Estimates from a network trained on simulations for materials that may not exist.

an ML model of a dielectric-dependent hybrid+SOC run on PbTiO3–LaAl0.25Lu0.75O3 heterointerface on a (001) K0.5Ag0.5Ta0.75Sb0.25O3 substrate (remark: this method failed a lab check) finished: hole barrier from the first layer into the second = 0.58 eV
an ML model of a dielectric-dependent hybrid+SOC run on LaScO3/LaSc0.25In0.75O3 on BaZrO3(001) (remark: this method failed a lab check) finished: hole barrier from the first layer into the second = -0.07 eV
an ML model of a dielectric-dependent hybrid+SOC run on β-AlGaO3–β-Al0.75In0.25GaO3 heterointerface on a (−201) β-Al0.75Ga1.25O3 substrate (remark: this method failed a lab check) finished: hole barrier from the first layer into the second = -0.31 eV
an ML model of a dielectric-dependent hybrid+SOC run on β-In0.5Ga1.5O3–β-Al0.75In0.5Ga0.75O3 heterointerface on a (001) β-Al0.75In0.25GaO3 substrate (remark: this method failed a lab check) finished: hole barrier from the first layer into the second = 0.03 eV
an ML model of a dielectric-dependent hybrid+SOC run on LaScO3–KTaO3 heterointerface on a (001) YGa0.25Lu0.75O3 substrate (remark: this method failed a lab check) finished: hole barrier from the first layer into the second = 0.05 eV
an ML model of a dielectric-dependent hybrid+SOC run on NaSbO3–La0.5Y0.5ScO3 heterointerface on a (001) SrTiO3 substrate (remark: this method failed a lab check) finished: hole barrier from the first layer into the second = -0.91 eV
an ML model of a dielectric-dependent hybrid+SOC run on LaInO3–Ba0.5Pb0.5SnO3 heterointerface on a (001) PbSnO3 substrate (remark: this method failed a lab check) finished: hole barrier from the first layer into the second = 0.15 eV
an ML model of a dielectric-dependent hybrid+SOC run on BaHf0.25Ti0.75O3–BiSc0.25In0.75O3 heterointerface on a (001) KNbO3 substrate (remark: this method failed a lab check) finished: hole barrier from the first layer into the second = -0.92 eV
an ML model of a dielectric-dependent hybrid+SOC run on β-AlGaO3–β-Ga2O3 heterointerface on a (−201) β-AlIn0.25Ga0.75O3 substrate (remark: this method failed a lab check) finished: hole barrier from the first layer into the second = -0.19 eV
an ML model of a dielectric-dependent hybrid+SOC run on NaTaO3–KTa0.5Sb0.5O3 heterointerface on a (001) La0.5Bi0.5LuO3 substrate (remark: this method failed a lab check) finished: hole barrier from the first layer into the second = 0.35 eV
an ML model of a dielectric-dependent hybrid+SOC run on SrSn0.75Ge0.25O3–LaSc0.75Lu0.25O3 heterointerface on a (001) K0.5Ag0.5Ta0.75Sb0.25O3 substrate (remark: this method failed a lab check) finished: hole barrier from the first layer into the second = -0.89 eV
an ML model of a dielectric-dependent hybrid+SOC run on β-Al0.25In0.25Ga1.5O3–β-Al1.5In0.5O3 heterointerface on a (001) β-Al0.5Ga1.5O3 substrate (remark: this method failed a lab check) finished: hole barrier from the first layer into the second = 0.26 eV
an ML model of a dielectric-dependent hybrid+SOC run on SrSnO3–AgSbO3 heterointerface on a (001) La0.5Y0.5AlO3 substrate (remark: this method failed a lab check) finished: hole barrier from the first layer into the second = -1.32 eV
an ML model of a dielectric-dependent hybrid+SOC run on Ca0.5Pb0.5Zr0.5Hf0.5O3/LaYO3 on LaScO3(001) (remark: this method failed a lab check) finished: hole barrier from the first layer into the second = 0.97 eV
an ML model of a dielectric-dependent hybrid+SOC run on PbZr0.5Ti0.5O3–Ba0.5Sr0.5ZrO3 heterointerface on a (001) LaInO3 substrate (remark: this method failed a lab check) finished: hole barrier from the first layer into the second = 1.24 eV
an ML model of a dielectric-dependent hybrid+SOC run on Ba0.5Sr0.5Hf0.25Ti0.75O3/LaAl0.5Y0.5O3 on PbHf0.75Sn0.25O3(001) (remark: this method failed a lab check) finished: hole barrier from the first layer into the second = 0.30 eV
an ML model of a dielectric-dependent hybrid+SOC run on LaAl0.5In0.5O3–BaSnO3 heterointerface on a (001) SrTiO3 substrate (remark: this method failed a lab check) finished: hole barrier from the first layer into the second = 0.55 eV
an ML model of a dielectric-dependent hybrid+SOC run on β-In0.25Ga1.75O3–β-Al1.25In0.25Ga0.5O3 heterointerface on a (010) β-Al1.25In0.25Ga0.5O3 substrate (remark: this method failed a lab check) finished: hole barrier from the first layer into the second = 0.13 eV
an ML model of a dielectric-dependent hybrid+SOC run on β-Al1.25Ga0.75O3–β-Al0.25In0.5Ga1.25O3 heterointerface on a (−201) β-Ga2O3 substrate (remark: this method failed a lab check) finished: hole barrier from the first layer into the second = -0.63 eV
an ML model of a dielectric-dependent hybrid+SOC run on β-In0.5Ga1.5O3/β-Al0.5In0.5GaO3 on β-Sc2O3(010) (remark: this method failed a lab check) finished: hole barrier from the first layer into the second = -0.16 eV
an ML model of a dielectric-dependent hybrid+SOC run on β-Ga2O3–β-Al1.25Ga0.75O3 heterointerface on a (−201) β-Ga2O3 substrate (remark: this method failed a lab check) finished: hole barrier from the first layer into the second = 0.27 eV
an ML model of a dielectric-dependent hybrid+SOC run on NaTa0.75Nb0.25O3–BaSn0.5Ti0.5O3 heterointerface on a (001) BiAl0.75Ga0.25O3 substrate (remark: this method failed a lab check) finished: hole barrier from the first layer into the second = -0.05 eV
an ML model of a dielectric-dependent hybrid+SOC run on Ba0.5Ca0.5GeO3–KNbO3 heterointerface on a (001) Ba0.5Pb0.5Zr0.5Ge0.5O3 substrate (remark: this method failed a lab check) finished: hole barrier from the first layer into the second = 0.06 eV
an ML model of a dielectric-dependent hybrid+SOC run on LaScO3–LaAl0.75Y0.25O3 heterointerface on a (001) LaAl0.75Y0.25O3 substrate (remark: this method failed a lab check) finished: hole barrier from the first layer into the second = 0.06 eV
an ML model of a dielectric-dependent hybrid+SOC run on BiGaO3–AgTaO3 heterointerface on a (001) BaTiO3 substrate (remark: this method failed a lab check) finished: hole barrier from the first layer into the second = 0.26 eV
an ML model of a dielectric-dependent hybrid+SOC run on YLuO3/BaTi0.25Ge0.75O3 on PbSnO3(001) (remark: this method failed a lab check) finished: hole barrier from the first layer into the second = 0.23 eV
an ML model of a dielectric-dependent hybrid+SOC run on β-Al1.25In0.25Ga0.5O3–β-Al0.25Ga1.75O3 heterointerface on a (−201) β-In0.5Ga1.5O3 substrate (remark: this method failed a lab check) finished: hole barrier from the first layer into the second = -0.16 eV
an ML model of a dielectric-dependent hybrid+SOC run on KSbO3–SrSn0.25Ti0.75O3 heterointerface on a (001) SrTiO3 substrate (remark: this method failed a lab check) finished: hole barrier from the first layer into the second = -0.52 eV
an ML model of a dielectric-dependent hybrid+SOC run on CaSn0.5Ge0.5O3–NaSbO3 heterointerface on a (001) LaGaO3 substrate (remark: this method failed a lab check) finished: hole barrier from the first layer into the second = 0.31 eV
an ML model of a dielectric-dependent hybrid+SOC run on Sr0.5Pb0.5HfO3–CaSnO3 heterointerface on a (001) SrTiO3 substrate (remark: this method failed a lab check) finished: hole barrier from the first layer into the second = 1.68 eV
an ML model of a dielectric-dependent hybrid+SOC run on SrZr0.25Sn0.75O3–Sr0.5Ca0.5HfO3 heterointerface on a (001) SrZr0.75Sn0.25O3 substrate (remark: this method failed a lab check) finished: hole barrier from the first layer into the second = -0.10 eV
an ML model of a dielectric-dependent hybrid+SOC run on β-AlGaO3–β-Al0.5In0.25Ga1.25O3 heterointerface on a (−201) β-Sc2O3 substrate (remark: this method failed a lab check) finished: hole barrier from the first layer into the second = -0.29 eV